Approximate values from a learned model for real and hypothetical materials.

According to ML-r2SCAN+rVV10 shifted to the HSE06 gap, Ge14H9LaCl2O10 in No. 161 has an Abbe number Vd of 13.8.
At the ML-r2SCAN shifted to the HSE06 gap level, BiNaCs2F6 in No. 225 shows an Abbe number Vd of 48.4.